Surrogate-model predictions

AlN in P63mc, 0 state of interstitial Mn, wurtzite
functional: surrogate HSE06
energy barrier for diffusion (excluding formation): 1.19 eV

Hf0.5Zr0.5O2 in hafnia's polar orthorhombic form, with Hf and Zr in alternate (001) planes, 1NN complex of La at a site normally held by Hf with Ga at a site normally held by O
functional: ML-predicted HSE06
binding energy associated with Ga_O(+5) + La_Hf(-1) → Ga_O–La_Hf(+4): 1.32 eV

monoclinic ZrO2 in P21/c, extra, interstitial Ni atom beside a Nb atom occupying a Zr site
functional: ML-estimated HSE06
remark: shallow levels aren't counted
energy of the 0/-1 transition below the conduction band bottom: 0.83 eV

4H-SiC, Sb on C's site next to Sc on Si's site
functional: surrogate HSE06
binding energy (positive if they attract) (between neutral defects): 3.31 eV

m-HfO2, Cu interstitial next to interstitial F
functional: ML-predicted HSE06
charge-neutral pair binding energy: 4.36 eV

bixbyite In2O3, -2 state of W on the In site paired with a In vacancy
functional: ML-r2SCAN
activation energy for migration: 2.92 eV

GaN, Cl_N with a neighbouring V_N [+3], wurtzite
functional: estimated HSE06
kinetic barrier to long-range diffusion: 4.06 eV

InGaZnO4 in P2/m, vacancy left by a missing Ga atom as a nearest neighbour of Y occupying one In site, an ordered alloy
functional: ML-HSE06
binding energy with pair and constituents neutral: 0.19 eV

α-quartz germanium dioxide, interstitial vanadium diffusion, q=+3
functional: ML-DFT (r2SCAN)
migration barrier: 0.94 eV

θ-Al2O3, nearest-neighbor pair of substitutional P on the Al sublattice and F on the O site
functional: estimated HSE06
binding energy when E_F lies at the conduction band's bottom: 2.21 eV

zircon-type ZrSiO4, Sc substituting for Zr beside substitutional Al on the Zr sublattice
functional: estimated HSE06
fixed-charge binding energy for Al_Zr(-1) + Sc_Zr(-1) → Al_Zr–Sc_Zr(-2): -0.25 eV

diamond cubic Si in Fd-3m, single O atom replacing Si as a nearest neighbour of an extra H atom between lattice sites
functional: surrogate HSE06
remark: shallow levels aren't counted
+1/0 thermodynamic level (from VBM): 0.81 eV